Estimates for ideal, clean interfaces

* hexagonal Pr(0001) on cubic Tl₂PtCl₆(110): surrogate r2SCAN+rVV10 (remark: this method failed a lab check: work of separation) work of separation W_sep 2.58 J/m2
* FeSi-type PdGa(110) on tetragonal Ba₂OTe(001): surrogate r2SCAN+rVV10 (remark: this method failed a lab check: work of separation) work of separation W_sep 0.82 J/m2